Estimates, from a fitted model

For each compound: ML-estimated band gap [eV]; ML-estimated volume per atom [Å³]; ML-estimated zero-frequency dielectric constant
Ga1.13Sb0.87Te0.15 is 0.71 28.3 16
Cs2Sn0.97In0.03I5.93 is 1.25 44.4 8
Ga3Na3Hf2Sn9S28 is 2.29 24.4 12
IOSb is 2.27 25.4 30
AgBiAs2Se6 is 1.02 25.1 39
iron copper oxide Fe0.12Cu0.88O is 1.76 10.96 12
BaSrSn0.3Si0.7S4 (P2_1/m, No. 11) is 3.35 26.0 12
Cs0.8Rb0.2GaS2 is 3.74 29.3 8
strontium neodymium manganese phosphide Sr2Nd3Mn4P7 is 0.46 21.5 23
Si6S9Cu (C2/m, No. 12) is 1.84 21.3 10
strontium gadolinium selenide SrGd2Se4 is 2.25 27.3 16
Al0.44Cd0.56Te0.55Sb0.45 is 1.74 30.9 12
Nd3Ge2ClO8 is 4.83 14.92 13
potassium indium iron telluride K2InFeTe4 is 0.96 34.0 11
Li2SO is 2.85 13.34 7.4
CuCaSeF is 2.92 16.76 13
Te0.92Sb0.08O2 is 3.29 14.88 21
yttrium bismuth iron oxide YBiFe2O6 is 1.82 12.02 37
Ca2CN is 2.17 18.22 13
barium scandium gallium selenide Ba2ScGaSe5 is 2.03 27.9 15
Rb6SeCl4 is 3.78 37.2 5.5
rubidium aluminum telluride RbAlTe2 is 2.61 36.0 8
P0.95N0.05 is 0.94 20.6 11
N2.2C0.8I is 2.72 20.5 5.3
lanthanum gadolinium oxide La11Gd5O24 is 5.28 16.76 21
sodium magnesium tin sulfide Na2MgSn3S8 is 2.21 23.3 11
InMgCe2PS5 is 1.48 22.5 17
MnBi0.13Sb1.87Te4 is 0.17 30.4 90
Ba2Ni0.9Be0.1WO6 is 3.24 13.00 17
barium strontium hafnium sulfide Ba1.3Sr0.7HfS4 is 2.05 26.7 29
barium gadolinium cesium sulfide BaGdCsS3 is 3.67 30.7 12
K4MnAs2 is 1.01 33.3 10